A fitted model's guesses for real and hypothetical materials.

trigonal Ni2In3(0001)/cubic Si(111) interface
functional: ML-r2SCAN+rVV10
remark: this method failed a lab check
work of separation per unit area: 2.2 J m-2

trigonal NiTe2(0001)/orthorhombic SrHfO3(010) interface
functional: ML-r2SCAN+rVV10
remark: this method failed a lab check
work of separation per unit area: 0.5 J m-2

zircon-type YVO4(110)/tetragonal CuGaS2(101) interface
functional: ML-r2SCAN+rVV10
remark: this method failed a lab check
work of separation per unit area: 0.6 J m-2

P-3m1 MgBr2(0001) on Cmcm Sr3Sn2O7(001), fit 2
functional: ML-r2SCAN+rVV10
remark: this method failed a lab check
work of separation per unit area: 0.3 J m-2

orthorhombic Pd3S(001)/fcc Ni(111) interface
functional: ML-r2SCAN+rVV10
remark: this method failed a lab check
work of separation per unit area: 3.1 J m-2

monoclinic Cu2GeSe3(010)/fcc Au(110) interface, fit 3
functional: ML-r2SCAN+rVV10
remark: this method failed a lab check
work of separation per unit area: 1.3 J m-2

tetragonal ZnSnP2(100)/hexagonal BN(0001) interface
functional: ML-r2SCAN+rVV10
remark: this method failed a lab check
work of separation per unit area: 0.2 J m-2

hexagonal AlN(11-20)/rhombohedral Sb(0001) interface
functional: ML-r2SCAN+rVV10
remark: this method failed a lab check
work of separation per unit area: 0.6 J m-2

cubic RbCaF3(110)/cubic InP(110) interface
functional: ML-r2SCAN+rVV10
remark: this method failed a lab check
work of separation per unit area: 0.9 J m-2

cubic RbCaF3(110)/orthorhombic PtSi(011) interface
functional: ML-r2SCAN+rVV10
remark: this method failed a lab check
work of separation per unit area: 1.1 J m-2

Fm-3m ScSe(100) on P21/m HfS3(001)
functional: ML-r2SCAN+rVV10
remark: this method failed a lab check
work of separation per unit area: 1.0 J m-2

hexagonal WN(0001)/SiC(110) [F-43m] interface
functional: ML-r2SCAN+rVV10
remark: this method failed a lab check
work of separation per unit area: 5.1 J m-2

I4/mcm Ta2Ni(211) on Fm-3m Au(100)
functional: ML-r2SCAN+rVV10
remark: this method failed a lab check
work of separation per unit area: 4.1 J m-2

Pm-3m TiRu(110) on F-43m GaSb(110)
functional: ML-r2SCAN+rVV10
remark: this method failed a lab check
work of separation per unit area: 2.5 J m-2

P4/nmm LaOCl(001) on P212121 GeF2(011)
functional: ML-r2SCAN+rVV10
remark: this method failed a lab check
work of separation per unit area: 0.3 J m-2

hexagonal Hf(0001)/hexagonal MgTe(10-10) interface
functional: ML-r2SCAN+rVV10
remark: this method failed a lab check
work of separation per unit area: 1.6 J m-2

orthorhombic NiSi(011)/4H SiC(11-20) interface
functional: ML-r2SCAN+rVV10
remark: this method failed a lab check
work of separation per unit area: 2.9 J m-2

body-centered tetragonal In(101)/trigonal Ti6O(0001) interface
functional: ML-r2SCAN+rVV10
remark: this method failed a lab check
work of separation per unit area: 2.8 J m-2

R-3m Bi3Se4(0001) on Cmcm ZrGe2(010)
functional: ML-r2SCAN+rVV10
remark: this method failed a lab check
work of separation per unit area: 1.6 J m-2

cubic GaAs(110)/cubic LaN(100) interface
functional: ML-r2SCAN+rVV10
remark: this method failed a lab check
work of separation per unit area: 0.7 J m-2

orthorhombic AlGaN2(100) [wurtzite (11-20)]/orthorhombic GeS(100) interface
functional: ML-r2SCAN+rVV10
remark: this method failed a lab check
work of separation per unit area: 1.1 J m-2

rhombohedral AgScO2(0001)/tetragonal Zr3GeO8(101) interface, fit 2
functional: ML-r2SCAN+rVV10
remark: this method failed a lab check
work of separation per unit area: 1.8 J m-2

tetragonal TiAl3(112)/tetragonal MgF2(100) interface
functional: ML-r2SCAN+rVV10
remark: this method failed a lab check
work of separation per unit area: 0.6 J m-2

cubic Pd13Te3(110)/cubic GaAs(110) interface, fit 2
functional: ML-r2SCAN+rVV10
remark: this method failed a lab check
work of separation per unit area: 1.8 J m-2

bcc Li(100)/LaCs(100) [Pm-3m] interface
functional: ML-r2SCAN+rVV10
remark: this method failed a lab check
work of separation per unit area: 0.5 J m-2

hexagonal Hf(10-11)/tetragonal Bi2O2Te(103) interface
functional: ML-r2SCAN+rVV10
remark: this method failed a lab check
work of separation per unit area: 3.5 J m-2

orthorhombic SrBi2Ta2O9(100)/orthorhombic Rb2S5(001) interface
functional: ML-r2SCAN+rVV10
remark: this method failed a lab check
work of separation per unit area: 0.5 J m-2

cubic ScPd3(110)/tetragonal SnO2(101) interface, fit 3
functional: ML-r2SCAN+rVV10
remark: this method failed a lab check
work of separation per unit area: 2.6 J m-2

cubic BaSe(100)/orthorhombic YGe3(010) interface
functional: ML-r2SCAN+rVV10
remark: this method failed a lab check
work of separation per unit area: 1.0 J m-2

trigonal HfS2(0001)/orthorhombic PdSe2(001) interface
functional: ML-r2SCAN+rVV10
remark: this method failed a lab check
work of separation per unit area: 0.3 J m-2

P41212 SiO2(100) on Pnnm CaCl2(010)
functional: ML-r2SCAN+rVV10
remark: this method failed a lab check
work of separation per unit area: 1.7 J m-2

Cmcm NaAlF4(010) on P4/nmm ThOS(001)
functional: ML-r2SCAN+rVV10
remark: this method failed a lab check
work of separation per unit area: 0.3 J m-2